crystal; symmetry; system; method; remark; result
HgTcF6 (mercury technetium fluoride); No. 12; Tc monovacancy, Δμ at the growth limit of lowest defect ΔHf; ML-r2SCAN with HSE06 band edges; further charges may be stable; formation energy with Fermi level in mid gap 5.21 eV
non-crystalline Nb27Te60Se13; -; -; ML-r2SCAN+rVV10; a learned potential made the glass; density 5.48 g/cm³
AgMg2InTe4 (silver magnesium indium telluride); No. 111; native Ag interstitial, Δμ at the growth limit of lowest defect ΔHf; ML-r2SCAN with HSE06 band edges; further charges may be stable; formation energy with Fermi level in mid gap 0.64 eV
Li6Cd2Br3Cl7; Cm; (20-1) surface; ML-r2SCAN+rVV10; -; surface energy 0.28 J/m2